formula & space group & case & functional & remark & result \\
\hline
MgSiAs₂ & I-42d, No. 122 & Si_{As} defect & ML-r2SCAN+rVV10 with HSE06 band edges & further charges may be stable & trap level E_t − E_v (0/+) 0.17 eV \\
Fm-3m Xe(110) on Fm-3m Rb2Se(111) & - & - & ML-r2SCAN+rVV10 & this method failed a lab check & work of separation W_sep 0.12 J/m² \\
Zn₀.₅₆₂₅Cd₀.₄₃₇₅Se₀.₇₅Te₀.₂₅/In₀.₂₅Al₀.₁₈₇₅Ga₀.₅₆₂₅As₀.₈₇₅Sb₀.₁₂₅ heterojunction, pseudomorphic on GaSb(001) & - & - & ML-HSE06+SOC & this method failed a lab check & VBO (Zn₀.₅₆₂₅Cd₀.₄₃₇₅Se₀.₇₅Te₀.₂₅ − In₀.₂₅Al₀.₁₈₇₅Ga₀.₅₆₂₅As₀.₈₇₅Sb₀.₁₂₅) -0.68 eV \\
a-Al₂O₃ with a Ba₃Rh overlayer, with 4.5 interfacial O atoms per nm² & - & - & ML-DFT-r2SCAN & a learned potential made the glass; this method failed a lab check & metal gate effective work function 3.11 eV \\
Cs₂LiSbBr₆ & Fm-3m, No. 225 & - & ML-r2SCAN and r2SCAN+rVV10 & - & electronic dielectric constant 3.90 \\
TlGaO₂ & R32, No. 155 & - & ML-r2SCAN+rVV10 & - & valence-band hole effective mass 1.70 m_0 \\
NaNdO2 & R-3m & - & ML-DFT-r2SCAN & 4f levels left out & predicted energy band gap 4.43 eV \\
potassium magnesium hydride (110)/body-centered cubic tungsten(110) & - & - & ML-r2SCAN+rVV10 & this method failed a lab check & work of separation W_sep 2.27 J/m² \\